ML estimates for real and hypothetical materials (not simulated directly)

Compound	Space group	Theory	Total (electronic + ionic) dielectric constant
BaMg₅Bi₄	P3̄m1, trigonal	ML-r2SCAN and r2SCAN+rVV10	23.9
Nd₂SiO₅	C2/c, monoclinic	ML-DFT-HSE06	12.2
Ba₂SrHf₂O₇	I4/mmm, tetragonal	ML-DFT-r2SCAN	39.8
Zn2TeO5	C2/c	ML-DFT-r2SCAN	15.2
ordered SnTe₀.₅Se₀.₃₇₅S₀.₁₂₅	P1̄, triclinic	ML-HSEsol	94
LiLu2V2MoO10	P21/m	ML-r2SCAN+U and HSE06	14.7
TiGeO₄	Cmmm, orthorhombic	ML-HSEsol	51.1
ZnCo₃Ge₃Te₄S₆	P4̄3m, cubic	ML-r2SCAN and r2SCAN+rVV10	11.9
MgHgSn2P4	I-4	ML-r2SCAN and r2SCAN+rVV10	13.8
Sr₂Ag(PO₄)₂	C2/m, monoclinic	ML-r2SCAN and HSE06	7.8
Rb₃AuSn₄	Pmmn, orthorhombic	ML-DFT-r2SCAN	13.4
TmSeI	P4/nmm, tetragonal	ML-r2SCAN and r2SCAN+rVV10	10.7
Ag₂TiP₂	I4̄2d, tetragonal	ML-DFT-r2SCAN	23.8
Rb₆Ba₃Zr₃InBi₉	Pmn2₁, orthorhombic	ML-r2SCANh	12.5
BaHfF₆	Cmme, orthorhombic	ML-r2SCAN and HSE06	10.6
Na2C6O13	C2/m	ML-r2SCANh	4.35
Sr2CaUS6	P21/c	ML-DFT-r2SCAN	15.3
Na₂Cd₃F₈	R3̄m, rhombohedral	ML-r2SCAN and HSE06	5.79
Sr₂AsBr	I4₁/amd, tetragonal	ML-HSEsol	12.5
NaHg2O2Br	P6222	ML-DFT-r2SCAN	9.1
Sr3CaSn4Mo4O24	P-1	ML-DFT-r2SCAN	15.9
BaSi₄Ge₄PbO₁₈	P4̄2m, tetragonal	ML-r2SCAN+U and HSE06	8.8
RbCl	Fm3̄m, cubic	ML-r2SCAN and r2SCAN+rVV10	4.51
La₂NiO₃(O₂)	Cc, monoclinic	ML-r2SCAN+U, with HSE06's ε∞	23.0
ordered Mg₀.₅Cd₀.₂₅Hg₀.₂₅S	P6̄, hexagonal	ML-DFT-r2SCAN	9.2
cubic CaMnO₃	-	ML-r2SCAN+U, with HSE06's ε∞	89
Sr2BeS3	Cmc21	ML-r2SCANh	10.2
ScHgAlTiO₆	Pc, monoclinic	ML-r2SCANh	37.4
BaAgAuGeS₄	Imm2, orthorhombic	ML-r2SCAN and r2SCAN+rVV10	11.4
Au₃Ta₂F₁₈	P2₁/c, monoclinic	ML-r2SCAN+rVV10 and HSE06	5.38
BaSr₂Y₂Cu₂PtO₁₀	Cm, monoclinic	ML-r2SCAN+U, with HSE06's ε∞	16.0
ordered Mg₀.₅Cd₀.₅Te₀.₇₅S₀.₂₅	C2, monoclinic	ML-r2SCAN and r2SCAN+rVV10	8.6